Surrogate-model predictions

We ran ML-estimated r²SCAN on vacancy-mediated vanadium diffusion on the C sublattice in rock-salt TaC and found that its migration barrier is 3.94 eV.
We ran ML-predicted HSE06 on diffusion of the N_Si-V_Si complex in 3C-SiC (charge state 0) and found that its migration barrier is 6.75 eV.
We ran ML-estimated r²SCAN on N migration by the interstitial mechanism in ZnTe in F-43m (zinc-blende, charge -2) and found that its migration barrier is 1.04 eV.
We ran surrogate HSE06 on Re hopping between interstitial positions in tetragonal ZrO2 (charge state +1) and found that its migration barrier is 2.37 eV.